Estimated by a model fitted to DFT

{"compound": "β-Ga2O3", "system": "nearest-neighbor pair of nitrogen at an oxygen site and substitutional aluminum on the gallium sublattice", "method": "ML-predicted HSE06", "energy lowering upon pairing, Al_Ga(0) + N_O(0) → Al_Ga–N_O(0) [eV]": -0.21}
{"compound": "monoclinic ZrO2", "system": "Al substituting for Zr as a nearest neighbour of the C_Zr substitutional defect", "method": "surrogate HSE06", "binding energy for E_F pinned at the host's own trapped hole's level [eV]": 0.92}
{"compound": "Hf0.5Zr0.5O2 in hafnia's polar orthorhombic form, with Hf and Zr in alternate (001) planes", "system": "Si at a site normally held by Hf directly beside substitutional C on the Zr site", "method": "estimated HSE06", "remark": "shallow levels aren't counted", "E(-4/-5) − E_VBM [eV]": 5.29}
{"compound": "SiC", "system": "Sr_C with a neighbouring V_C in the -2 charge state, 4H", "method": "ML-estimated HSE06", "long-range migration barrier [eV]": 4.24}
{"compound": "silicon", "system": "extra Ni atom between lattice sites paired with the K_i defect at nearest-neighbour distance", "method": "surrogate HSE06", "binding energy (positive if they attract) (K_i(+1) + Ni_i(0) → K_i–Ni_i(+1)) [eV]": 0.04}
{"compound": "rhombohedral LaAlO3", "system": "Mg substituting for Al next to a Na_i interstitial", "method": "ML-estimated HSE06", "energy released by the reaction Mg_Al(+1) + Na_i(+1) → Mg_Al–Na_i(+2) [eV]": 0.11}
{"compound": "bulk 2H-WS2", "system": "F interstitial paired with an extra Be atom between lattice sites at nearest-neighbour distance", "method": "ML-HSE06", "fixed-charge binding energy (q = 0) [eV]": 0.76}
{"compound": "rutile SnO2", "system": "Br on the O site next to a Nb_Sn substitution", "method": "surrogate HSE06", "remark": "shallow levels aren't counted", "transition level above valence band (+4/+2) [eV]": 0.04}
{"compound": "sphalerite ZnTe", "system": "Na on Zn's site next to O on Te's site", "method": "ML-predicted HSE06", "fixed-charge binding energy for Na_Zn(-1) + O_Te(0) → Na_Zn–O_Te(-1) [eV]": 0.85}
{"compound": "wurtzite GaN", "space_group": "P63mc", "system": "vacancy of N next to interstitial Li", "method": "ML-estimated HSE06", "binding energy (attraction positive) for v_N(+1) + Li_i(+1) → v_N–Li_i(+2) [eV]": -0.19}
{"compound": "cubic Y2O3", "system": "O_i defect in the first coordination shell of the Co_i defect", "method": "ML-estimated HSE06", "binding energy (positive if they attract) (Co_i(0) + O_i(-2) → Co_i–O_i(-2)) [eV]": 0.22}
{"compound": "cubic diamond (C)", "system": "Co_i interstitial beside zinc substituting for carbon", "method": "ML-predicted HSE06", "reaction energy gain for Zn_C(-1) + Co_i(+1) → Zn_C–Co_i(0) [eV]": 2.76}
{"compound": "alpha-quartz SiO2", "space_group": "P3221", "system": "interstitial Si next to interstitial vanadium (V, which isn't a vacancy)", "method": "ML-predicted HSE06", "binding energy Eb ((Si_{i}-vanadium_{i})^+1 formed from Si_{i}^0 + vanadium_{i}^+1, energy released on pairing) [eV]": 2.28}
{"compound": "monoclinic HfO2", "system": "N at an interstitial site and the Ni_i defect side by side", "method": "ML-HSE06", "remark": "shallow levels aren't counted", "-2/-3 charge-state transition energy above the VBM [eV]": 4.08}
{"compound": "MoS2", "space_group": "P63/mmc", "system": "interstitially diffusing Ca with charge +2, bulk 2H", "method": "ML-predicted r2SCAN", "long-range migration barrier [eV]": 1.38}
{"compound": "rock-salt MgO", "system": "complex of a vacancy on the Mg site and the O vacancy", "method": "ML-estimated HSE06", "remark": "shallow levels aren't counted", "+1/0 ionization level above the VBM [eV]": 0.41}